Estimated by a model fitted to DFT

At the estimated HSE06 level, the nearest-neighbour pair of one Ge atom in place of a host Zr atom and the In_Zr substitutional defect in monoclinic ZrO2 (P21/c) (remark: shallow levels aren't counted) shows a 0/-1 thermodynamic level (from VBM) of 0.86 eV.
According to estimated HSE06, B on Hf's site next to interstitial Fe in monoclinic HfO2 (remark: shallow levels aren't counted) has a E(0/-1) − E_VBM of 3.88 eV.
According to ML-predicted HSE06, the P_Si-V_Si pair in 4H-SiC (P63mc) (remark: shallow levels aren't counted) has a 0/-1 level relative to the VBM of 1.85 eV.
At the ML-predicted HSE06 level, B substituting for Ga immediately neighbouring B on the Ga sublattice in wurtzite GaN (P63mc) (remark: shallow levels aren't counted) shows a +1/0 level, VBM-referenced of 0.6 eV.
According to surrogate HSE06, K on C's site next to interstitial H in diamond (remark: shallow levels aren't counted) has a thermodynamic -1/-2 level above the valence band of 3.06 eV.
According to estimated HSE06, the In_Al substitutional defect and the Ni_Al substitutional defect side by side in rhombohedral perovskite LaAlO3 (remark: shallow levels aren't counted) has a thermodynamic +1/0 level above the valence band of 0.99 eV.
According to estimated HSE06, interstitial C next to interstitial Cr in β-Ga2O3 (C2/m) (remark: shallow levels aren't counted) has a +2/+1 ionization level above the VBM of 2.96 eV.
At the ML-HSE06 level, Cu on In's site next to Hf on In's site in bixbyite In2O3 (remark: shallow levels aren't counted) shows a (+1/0) level measured from the valence band maximum of 0.9 eV.
According to estimated HSE06, the Ca_Si-Re_Si pair in β-Si3N4 (P63/m) (remark: shallow levels aren't counted) has an energy of the 0/-1 transition above the valence band top of 2.04 eV.
According to ML-estimated HSE06, substitutional W on the Hf site next to the Ge_Hf substitutional defect in HfZrO4 (Pc) (an ordered alloy) (remark: shallow levels aren't counted) has a -2/-3 ionization level above the VBM of 4.98 eV.
According to ML-predicted HSE06, a complex of Ag at a B site and a N atom at an interstitial site in zinc-blende BAs (remark: shallow levels aren't counted) has a +1/0 level relative to the VBM of 0.19 eV.
At the ML-HSE06 level, the Li_Al substitutional defect in the first coordination shell of the Fe interstitial in wurtzite AlN (P63mc) (remark: shallow levels aren't counted) shows a transition level above valence band (+1/0) of 1.38 eV.
According to ML-estimated HSE06, a Cd_Zn substitution next to substitutional lithium on the zinc sublattice in wurtzite ZnO (P63mc) (remark: shallow levels aren't counted) has a ε(0/-1) − E_V of 0.9 eV.
At the ML-estimated HSE06 level, a complex of an empty B lattice site and one Cl atom in an interstitial position at nearest-neighbour separation in bulk hexagonal BN (remark: shallow levels aren't counted) shows a ε(0/-1) − E_V of 2.37 eV.
According to ML-HSE06, W on In's site next to interstitial Co in InGaZnO4 (P2/m) (an ordered alloy) (remark: shallow levels aren't counted) has a +5/+4 ionization level above the VBM of 1.27 eV.
According to surrogate HSE06, a single N vacancy paired with the As_N substitutional defect at nearest-neighbour distance in orthorhombic Si2N2O (remark: shallow levels aren't counted) has a E(+3/+2) − E_VBM of 0.07 eV.
According to ML-predicted HSE06, Li substituting for Al and one Ga atom in place of a host Al atom side by side in alpha-Al2O3 (R-3c) (remark: shallow levels aren't counted) has a +1/0 ionization level above the VBM of 0.76 eV.